Learned estimates of DFT results

When monolayer PtS2 on Ir(111) is calculated with ML-r2SCAN+rVV10 with HSE06 band edges (remark: this method failed a lab check), the Schottky barrier to the conduction band is 1.27 eV.